Machine-learning estimates, not calculations

Ca in place of one Al atom next to an extra, interstitial N atom in wurtzite AlN (P63mc) was studied in ML-estimated HSE06, where its E_B (neutral) equals 2.25 eV.
Within ML-predicted HSE06, a nearest-neighbor pair of substitutional La on the Al sublattice and Ga in place of one Al atom in alpha-Al2O3 (remark: shallow levels aren't counted) is found to have a transition level below conduction band (+1/0) of 7.24 eV.
A single Si atom replacing Hf immediately neighbouring B occupying one Hf site in monoclinic HfO2 was studied in surrogate HSE06 (remark: shallow levels aren't counted), where its location of ε(-3/-4) above the valence band edge equals 5.56 eV.
The first-neighbour pair formed by a single W atom replacing In and Cu on the In sublattice in zinc-blende InP (F-43m) was studied in ML-estimated HSE06, where its fixed-charge binding energy for Cu_In(-2) + W_In(+1) → Cu_In–W_In(-1) equals 0.67 eV.
The nearest-neighbour pair of a single N atom replacing B and Sc at a site normally held by B in hexagonal BN was studied in estimated HSE06, where its stabilization energy of the pair in N_B(+2) + Sc_B(0) → N_B–Sc_B(+2) equals 1.31 eV.
Within ML-HSE06, Mo on Ga's site next to Ti on Ga's site in β-Ga2O3 (remark: shallow levels aren't counted) is found to have a +1/0 level relative to the VBM of 3.53 eV.
Within surrogate DFT-HSE06, a pair made of a native cerium interstitial and an interstitial vanadium atom in ceria (cerium(IV) oxide) is found to have a binding energy Eb (energy cost of separating the pair) for (Ce_i–vanadium_i)••••• from Ce_i••• + vanadium_i•• of -0.43 eV.
Ga on Si's site next to S on N's site in β-Si3N4 was studied in ML-HSE06, where its pair binding energy at total charge 0 equals 1.03 eV.
Al on Y's site next to Sc on Y's site in bixbyite Y2O3 was studied in estimated HSE06 (remark: shallow levels aren't counted), where its -1/-2 level, VBM-referenced equals 5.44 eV.
The first-neighbour pair formed by the F interstitial and Sn at a site normally held by C in 4H-SiC (P63mc) was studied in ML-HSE06, where its binding energy (positive if they attract) (Sn_C(0) + F_i(-1) → Sn_C–F_i(-1)) equals 0.51 eV.
Ca on the Si site next to P at a Si site in α-quartz SiO2 (P3221) was studied in ML-estimated HSE06, where its neutral complex dissociation energy equals 5.99 eV.
Within ML-r2SCAN, mobile interstitial Sn with charge +2 in zinc-blende GaP is found to have a diffusion barrier of 1.35 eV.
Se migration by the interstitial mechanism in InGaZnO4 (P2/m) (ordered crystalline, charge +2) was studied in surrogate r2SCAN, where its migration barrier equals 1.16 eV.
Hafnium replacing a calcium atom next to an extra, interstitial nickel atom in fluorite CaF2 was studied in ML-predicted HSE06, where its binding energy (positive if they attract) (Hf_Ca(+1) + Ni_i(0) → Hf_Ca–Ni_i(+1)) equals 0.68 eV.
Aluminum at a silicon site paired with a Na_i interstitial in c-Si was studied in estimated HSE06, where its reaction energy gain for Al_Si(-1) + Na_i(+1) → Al_Si–Na_i(0) equals 0.57 eV.
B at a Ga site next to a S_As substitution in CuAu-I ordered InGaAs2 (an ordered alloy) was studied in ML-estimated HSE06, where its pair binding energy at total charge +1 equals -0.25 eV.
Within ML-estimated HSE06, a complex of interstitial O and Ti occupying one La site at nearest-neighbour separation in hexagonal La2O3 is found to have a E_B (neutral) of 1.65 eV.
Within ML-estimated HSE06, tungsten in place of one silicon atom beside a Sr_Si substitution in Si2N2O (Cmc21) (remark: shallow levels aren't counted) is found to have a thermodynamic +2/+1 level above the valence band of 0.77 eV.
Within surrogate HSE06, a single Se atom replacing As and one Mn atom in place of a host Ga atom on neighbouring sites in zinc-blende GaAs (F-43m) is found to have a binding energy, neutral complex from neutral partners of 1.63 eV.
An Al atom occupying a Zr site paired with a vacancy on the Zr site in monoclinic ZrO2 (P21/c) was studied in estimated HSE06 (remark: shallow levels aren't counted), where its -3/-5 level relative to the VBM equals 2.31 eV.
Within ML-HSE06, Hf occupying one Mg site adjacent to Sc substituting for Mg in rock-salt MgO (remark: shallow levels aren't counted) is found to have a ε(+3/+2) − E_V of 4.76 eV.
Within estimated HSE06, a single Fe interstitial paired with W on the In sublattice at nearest-neighbour distance in bixbyite In2O3 is found to have an association energy for W_In(+3) + Fe_i(+1) → W_In–Fe_i(+4) of -1.23 eV.
Within surrogate HSE06, In on Sc's site next to Nb on Sc's site in cubic Sc2O3 (remark: shallow levels aren't counted) is found to have a CBM-referenced depth of ε(0/-2) of 0.39 eV.
Within ML-estimated r2SCAN, La on Cd moving with a neighbouring V_Cd carrying total charge -1 in CdTe (zinc-blende) is found to have an energy barrier for diffusion (excluding formation) of 1.43 eV.